Estimated by a model fitted to DFT

## 4H-silicon carbide, chlorine–platinum defect pair (ClC–PtC)
estimated HSE06 results
remark: shallow levels aren't counted
trap level E_t − E_v (+4/+3): 0.2 eV